Surrogate-model predictions

ML-estimated r²SCAN+rVV10 run on α-Co2Si (100)/rhombohedral Sb2TeSe2 (0001) (remark: this method failed a lab check: work of separation) finished: work of separation = 1.88 J/m²
ML-estimated r²SCAN+rVV10 run on tetragonal NbAs (103)/tetragonal NbP (001) finished: work of separation = 3.61 J/m²
ML-estimated r²SCAN+rVV10 run on Pnma PdGe(011) on P6/mmm MgB2(10-11) finished: work of separation = 2 J/m²
ML-estimated r²SCAN+rVV10 run on trigonal BaMg2Sb2 (0001)/hexagonal MgTe (11-20) finished: work of separation = 0.43 J/m²